| crystal | symmetry | method | birefringence (λ = 589 nm) |
|---|---|---|---|
| trigonal Cs3LuAl2O6 (cesium lutetium aluminum oxide) | P-3m1, No. 164 | ML-r2SCAN shifted to the HSE06 gap | 0.0153 |
| orthorhombic Sn3TeO4I2 | Amm2, No. 38 | ML-r2SCAN shifted to the HSE06 gap + spin-orbit coupling | 0.44 |
| Tl2SrCeTe4 | P2/m | ML-r2SCAN+rVV10 shifted to the HSE06 gap | 0.31 |
| NiHfSi2O7 | C2 | ML-r2SCAN+U shifted to the HSE06 gap | 0.045 |
| orthorhombic Na3CaPu2BiSb2 | Amm2, No. 38 | ML-r2SCAN+rVV10 shifted to the HSE06 gap | 0.54 |
| monoclinic Rb2SnAsH | P21/m, No. 11 | ML-r2SCAN+rVV10 shifted to the HSE06 gap | 1.09 |
| monoclinic TlAsF4 | P21, No. 4 | ML-r2SCAN shifted to the HSE06 gap | 0.057 |
| rhombohedral Li3Ac6La2CuGe4O24 | R3m, No. 160 | ML-r2SCAN+U shifted to the HSE06 gap | 0.072 |
| monoclinic KPbScSe3 (potassium lead scandium selenide) | P21/m, No. 11 | ML-r2SCAN+rVV10 shifted to the HSE06 gap | 0.49 |
| monoclinic Sr3Ga4O9 (strontium gallium oxide) | C2, No. 5 | ML-r2SCAN shifted to the HSE06 gap | 0.029 |
| tetragonal Na4AgCl5 (sodium silver chloride) | I4/m, No. 87 | ML-r2SCAN+rVV10 shifted to the HSE06 gap | 0.0057 |
| hexagonal C4H2OSe4 | P6/mmm, No. 191 | ML-r2SCAN+rVV10 shifted to the HSE06 gap | 0.58 |
| C13H14Br2SiZr | P-1 | ML-r2SCAN+rVV10 shifted to the HSE06 gap | 0.105 |
| Na5Ca2Mg3H15 | P-1 | ML-r2SCAN shifted to the HSE06 gap | 0.0149 |
| hexagonal CsPdCl3 (cesium palladium chloride) | P6122, No. 178 | ML-r2SCAN+rVV10 shifted to the HSE06 gap | 0.26 |
| rhombohedral Ti3Al2P14N28 | R-3c, No. 167 | ML-r2SCAN shifted to the HSE06 gap | 0.162 |
| monoclinic TeCl | C2/m, No. 12 | ML-r2SCAN shifted to the HSE06 gap + spin-orbit coupling | 1.35 |
| Rb6Ce2U4P2S15 | P-1 | ML-r2SCAN+rVV10 shifted to the HSE06 gap | 0.40 |
| monoclinic Zn3Be2S5 (zinc beryllium sulfide) | Cm, No. 8 | ML-r2SCAN shifted to the HSE06 gap | 0.0248 |
| rhombohedral K3MnSb2(PO4)6 | R3, No. 146 | ML-r2SCAN+U shifted to the HSE06 gap | 0.045 |
| monoclinic CsNp(SO4)2 | P21/c, No. 14 | ML-r2SCAN shifted to the HSE06 gap | 0.0218 |
| SrCa9Nd3Nb3O22 | I41/amd | ML-r2SCAN shifted to the HSE06 gap | 0.0121 |
| C7H20ClO2PSi2 | P-1 | ML-r2SCAN+rVV10 shifted to the HSE06 gap | 0.028 |
| tetragonal Hf2Pd2GaSb (hafnium palladium gallium antimonide) | I-42d, No. 122 | ML-r2SCAN shifted to the HSE06 gap | 0.160 |
| C6H10Ag2Br2N2S2 | P-1 | ML-r2SCAN+rVV10 shifted to the HSE06 gap | 0.238 |
| B32H22MgN8O4S4 | P1 | ML-r2SCAN+rVV10 shifted to the HSE06 gap | 0.154 |
| SrMgB2O5 | P21/c | ML-r2SCAN shifted to the HSE06 gap | 0.051 |
| Ni5V(SbO4)6 | R3 | ML-r2SCAN+U shifted to the HSE06 gap | 0.40 |
| orthorhombic SrLaSc3O7 (strontium lanthanum scandium oxide) | Cmm2, No. 35 | ML-r2SCAN shifted to the HSE06 gap | 0.039 |
| TlAc2PuO8 | P2/m | ML-r2SCAN shifted to the HSE06 gap | 0.242 |
| trigonal SrAlVO6 (strontium aluminum vanadium oxide) | P312, No. 149 | ML-r2SCAN shifted to the HSE06 gap | 0.33 |
| monoclinic C21H15BrO | Cc, No. 9 | ML-r2SCAN+rVV10 shifted to the HSE06 gap | 0.42 |